* Am₂In₄S₉ (P2₁/m), neutral sulfur vacancy (V_S), μ_S at the S-rich limit: ML-r²SCAN+rVV10 formation energy 0.99 eV
* NaBa₃GaAs₂Te₂ (P2₁/c), neutral tellurium vacancy (V_Te), μ_Te at the Te-rich limit: ML-r²SCAN+rVV10 formation energy 4.33 eV
* PrMg₉Ta₆Mn₂SiN₁₃ (Pm), neutral silicon vacancy (V_Si), μ_Si at the Si-rich limit: ML-r2SCAN formation energy 0.92 eV
* fresnoite-type Ba₂VSi₂O₈, neutral barium vacancy (Vac_Ba), μ_Ba at the Ba-rich limit: ML-r2SCAN formation energy 7.33 eV
* eta-Ti₃Zn₃O, neutral oxygen vacancy (V_O), μ_O at the O-rich limit: ML-r2SCAN formation energy 6.19 eV
* Gd₂Zn₂O₅ (Pnma), neutral oxygen vacancy (V_O), μ_O at the O-rich limit: ML-r2SCAN formation energy 4.62 eV
* SrLa₃Cu₅S₂O₉ (I4₁/amd), neutral strontium vacancy (V_Sr), μ_Sr at the Sr-rich limit: ML-r2SCAN formation energy 6.78 eV
* Hf₈ZnAu₃ (P4/mmm), neutral zinc vacancy (V_Zn), μ_Zn at the Zn-rich limit: ML-r2SCAN formation energy 1.88 eV
* Ag4Zn8Si3O16 (P-3m1), neutral O vacancy, O-rich: ML-HSE06 formation energy 3.34 eV
* BaZn₂Sb₂ (P3̄m1), neutral antimony vacancy (V_Sb), μ_Sb at the Sb-rich limit: ML-r2SCAN formation energy 2.44 eV
* Ni5Ir (Cm), neutral Ir vacancy, Ir-rich: ML-r2SCAN formation energy 1.51 eV
* RuB₃₁N₃₂ (Imm2), neutral nitrogen vacancy (V_N), μ_N at the N-rich limit: ML-r2SCAN formation energy 4.35 eV
* GaSi (Cmcm), neutral silicon vacancy (V_Si), μ_Si at the Si-rich limit: ML-r2SCAN formation energy 1.11 eV
* IrIn₃ (I4̄), neutral iridium vacancy (V_Ir), μ_Ir at the Ir-rich limit: ML-r2SCAN formation energy 1.17 eV
* Y₉Zr₄Zn₂₆Pd₁₂ (Immm), neutral yttrium vacancy (V_Y), μ_Y at the Y-rich limit: ML-r2SCAN formation energy 2.82 eV
* BaMgTe₂O₇ (Ama2), neutral oxygen vacancy (V_O), μ_O at the O-rich limit: ML-r2SCAN formation energy 2.12 eV
* Ni₂Ti₃N₃ (I4/mmm), neutral nitrogen vacancy (V_N), μ_N at the N-rich limit: ML-r2SCAN formation energy 2.29 eV
* Y2S3 (Fddd), neutral S vacancy, S-rich: ML-r²SCAN+rVV10 formation energy 4.78 eV
* Na₂TiTeO₆ (R3), neutral oxygen vacancy (V_O), μ_O at the O-rich limit: ML-r2SCAN formation energy 2.68 eV
* AuZn₅ (Cmcm), neutral zinc vacancy (V_Zn), μ_Zn at the Zn-rich limit: ML-r2SCAN formation energy 0.20 eV
* ZrMo₂N₄ (Pmmn), neutral nitrogen vacancy (V_N), μ_N at the N-rich limit: ML-r2SCAN formation energy 2.41 eV
* Ag₂Mo₂Se₇ (P1̄), neutral silver vacancy (V_Ag), μ_Ag at the Ag-rich limit: ML-r2SCAN formation energy 0.77 eV
* Er₆Hf₆SeO₂₃ (P3̄1c), neutral oxygen vacancy (V_O), μ_O at the O-rich limit: ML-r2SCAN formation energy 3.89 eV
* LaZr2RuSb (P4/nmm), neutral Ru vacancy, Ru-rich: ML-r2SCAN formation energy 1.83 eV
* Zr₃CoN₄ (R3̄m), neutral nitrogen vacancy (V_N), μ_N at the N-rich limit: ML-r2SCAN formation energy 2.48 eV
* Ti₃VSi₄ (Pm), neutral silicon vacancy (Vac_Si), μ_Si at the Si-rich limit: ML-r2SCAN formation energy 2.06 eV
* Sr5Pt2Zn5 (C2/m), neutral Zn vacancy, Zn-rich: ML-r2SCAN formation energy 0.53 eV
* YFe₂ (P6/mmm), neutral iron vacancy (V_Fe), μ_Fe at the Fe-rich limit: ML-r2SCAN formation energy 1.19 eV
* Y2MgGe2 (P4/mbm), neutral Y vacancy, Y-rich: ML-r2SCAN formation energy 3.81 eV
* Ca₉Si₆As₈P₄ (Cmmm), neutral arsenic vacancy (V_As), μ_As at the As-rich limit: ML-r²SCAN+rVV10 formation energy 2.30 eV
* Y₃Si₂ (Immm), neutral silicon vacancy (V_Si), μ_Si at the Si-rich limit: ML-r2SCAN formation energy 2.69 eV
* C₄H₆FO₆Tb (C2/m), neutral hydrogen vacancy (V_H), μ_H at the H-rich limit: ML-r2SCAN formation energy 2.35 eV